compound, space group, case, theory, remark, result
YAu–InAlAs2(110) interface, -, -, ML-r²SCAN, -, interface energy -0.37 J/m²
iridium bismuth telluride (IrBiTe), "P2_1/c, No. 14", -, ML-HSE06, -, predicted band gap 0.38 eV
melt-quenched amorphous (Y2O3)0.59(SiO2)0.361(La2O3)0.049, -, -, ML-HSE06, a learned potential made the glass, predicted gap with tail states 5.24 eV
amorphous B70Co26Al4 oxynitride with 39% N, -, -, ML-r²SCAN+rVV10, a learned potential made the glass, Young's modulus 82 GPa
lead platinum zinc oxide (Pb4Pt3ZnO14), "C2, No. 5", -, ML-r²SCAN+U, -, bulk modulus 154 GPa
melt-quenched amorphous Al0.6Si0.4O1.576N0.083, -, -, an ML model of a learned potential, -, density 2.64 g/cm³
TiO2(101) [P4_2/mnm] covered by PbTe(100) [Fm-3m], -, -, ML-r²SCAN+rVV10 with HSE06 band edges, -, valence offset (film less substrate) 2.62 eV
amorphous W74Fe16La10 oxynitride with 27% N, -, -, ML-r²SCAN, a learned potential made the glass, static dielectric constant 15.8
Sc3RuC4 on AlN(10-10), -, -, ML-r²SCAN with HSE06 band edges, this method failed a lab check, electron barrier 2.57 eV
P63/mmc Zr2N2S(0001) on Fm-3m BaS(100), -, -, ML-r²SCAN+rVV10 with HSE06 band edges, -, valence offset (film less substrate) 0.57 eV
CdTe/In0.1875Al0.8125As0.375Sb0.625 interface grown on Hg0.25Mg0.75Se(001), -, -, ML-HSE06 + spin-orbit coupling, this method failed a lab check, hole barrier from the first layer into the second -0.04 eV
potassium copper tantalum selenide (KCu2TaSe4), "Ama2, No. 40", Ta vacancy, ML-HSE06, further charges may be stable, transition level above valence band (0/-1) 0.91 eV
Ba8Mg7, P213, (201) surface, ML-r²SCAN, -, work function 2.47 eV
Na2IrSbS4, P2/m, -, ML-r²SCAN, -, predicted band gap 0.86 eV
BeIn2TeS3, "P2/m, No. 10", -, ML-r²SCAN+rVV10, -, mean lattice thermal conductivity with one isotope of each element at 300 K by the Boltzmann equation in r2SCAN 4.3 W/(m K)
BaAu2P4(001) [Fddd] covered by PbTe(100) [Fm-3m], -, -, ML-r²SCAN+rVV10 with HSE06 band edges, -, valence offset (film less substrate) -0.08 eV
TaGe2–SiGe(100) interface, -, -, ML-r²SCAN with HSE06 band edges, this method failed a lab check, electron barrier 0.69 eV
intermetallic Y5Sc4Ga4, "I4/m, No. 87", -, ML-r²SCAN, -, plasma frequency 1.59 eV
melt-quenched amorphous (Ta2O5)0.418(SiO2)0.326(TiO2)0.255, -, -, ML-r²SCAN, a learned potential made the glass, static dielectric constant 14.5
amorphous ZrxSn1−xO2 (x = 0.9) in contact with 4H-SiC, -, -, ML-r²SCAN with hybrid band edges, a learned potential made the glass; this method failed a lab check, electron barrier 0.15 eV
melt-quenched amorphous (Al2O3)0.429(PbO)0.571, -, -, ML-r²SCAN, a learned potential made the glass, static dielectric constant 13.2
indium aluminum sulfide (InAl2S4), "Fd-3m, No. 227", (311) slab, ML-r²SCAN, -, work function 4.54 eV
cadmium tantalum sulfide (CdTa2S4), "R3, No. 146", -, ML-r²SCAN, without LO-TO splitting, highest zone-center phonon 399 cm⁻¹
CoGa3 on Ge(001), -, -, ML-r²SCAN, -, interface energy 0.84 J/m²
orthorhombic lithium indium diselenide, -, "Li–In antisite pair, charge: 0", ML-r²SCAN, -, energy to exchange two nearby atoms 1.00 eV
"MoGe2(100) [Pnma] on top of BaZnF4(110) [Cmc2_1], fit 2", -, -, ML-r²SCAN+rVV10 with HSE06 band edges, this method failed a lab check, electron barrier 2.71 eV
VTe2 contact to ML BiOI, -, -, ML-r²SCAN+rVV10, -, unrelaxed work of separation 0.23 J/m²
Ge31NbO48, R3, -, ML-r²SCAN, -, shear modulus 30.4 GPa
a-Co39Fe36Al18Zr7, -, -, ML-r²SCAN, a learned potential made the glass, density 7.14 g/cm³
MgNi15Si8O32, "C2/m, No. 12", -, ML-r²SCAN, -, bulk modulus 216 GPa
Y2Ru2Ge2C, "C2/m, No. 12", "neutral Y vacancy, Y-rich", ML-r²SCAN, -, formation energy 4.34 eV
CuAu(101)–polar orthorhombic hafnia-structured HfO2(210) interface, -, -, ML-r²SCAN+rVV10 with HSE06 band edges, -, electron barrier 2.97 eV